Estimates, from a fitted model

For each compound: ML-estimated band gap E_g [eV]; ML-estimated heat conductivity [W/(m K)]; ML-estimated bulk modulus [GPa]; ML-estimated enthalpy of formation from the elements [eV/atom]; ML-estimated modulus of rigidity [gigapascals]
Sr₃P₂Se₈, 2.29 0.96 34.2 -1.22 16.9
PrAgS₂, 2.07 1.02 65 -1.55 28.5
LaNbSeO6 [P-1], 4.05 1.84 80 -2.58 34.6
EuAl₂S₄, 2.98 1.95 43.2 -1.76 25.0
LaCdPPd₃S₇, 1.73 1.27 59 -0.85 24.1
Zn₀.₉₆₀₃Mg₀.₀₀₉₇Al₁.₉₈O₄, 6.33 11.0 207 -3.08 107
Cs₄Zn₂Bi₂Se₇, 1.77 0.422 17.4 -0.96 9.7
K2ZnO2, 3.73 2.47 48.4 -1.60 18.9
Na₂ZnSnS₄ [I-4], 2.67 2.37 29.9 -0.99 10.2
MgTeO₄, 3.92 18.1 154 -1.88 89
K₃Rb₄FeBi₂Cl₁₅, 2.28 0.489 17.7 -1.76 7.7
Hg₃PSe₄Cl [P6₃mc], 2.30 0.404 30.8 -0.32 12.5
Li₂GeHgO₄, 3.22 3.33 83 -1.76 32.8
NaHoZnTe3, 1.60 0.94 27.0 -1.13 14.9
Ge₀.₉₆₉Ga₀.₀₂₆Mo₀.₀₀₄W₀.₀₀₁O₂, 4.67 16.6 95 -1.95 52
InSb₁.₈₈Nd₀.₁₂S₄Cl, 1.80 0.77 31.7 -0.62 16.9
EuI₃, 1.71 0.95 17.0 -1.50 8.4
K₂MgSe₂O₈, 5.13 1.59 36.0 -1.67 19.9
Mg₀.₁Ni₀.₉MoO₄, 2.11 3.34 112 -1.82 46.9
Al₀.₄₅Cd₀.₅₄Sb₀.₄₆Te₀.₅₅, 1.77 2.78 48.8 -0.40 20.5
AgCd2GaSe4, 1.44 1.24 51 -0.60 16.7
ZnCoTe₂, 1.11 5.4 43.6 -0.32 21.4
K2ReF0.75H8.25, 5.48 1.37 17.2 -0.45 9.4
Ba₀.₇₅Cu₀.₂₅Zn₁.₇₉Se₃, 2.13 0.94 44.5 -1.19 22.4
Cs₅Sb₅Se₁₂, 1.61 0.67 15.1 -0.72 8.0
CsYbO2, 4.24 2.46 78 -2.93 38.1
Cd₂CuV₂O₈, 2.32 2.25 101 -1.90 37.5
Rb₂Li₂Pb₃Co₂Se₁₀, 0.91 0.59 22.8 -0.67 11.2
CsTiP₀.₅As₀.₅Se₅, 1.27 0.55 20.0 -0.86 10.6
Co₂.₇₆In₀.₂₄O₄ [Fd-3m], 1.45 7.9 216 -1.37 76
Ba1.764H2.529Br0.98Cl0.02, 3.10 1.86 28.9 -1.22 18.5
Tl₂HgSiOSe₃, 1.69 0.354 28.2 -0.68 11.2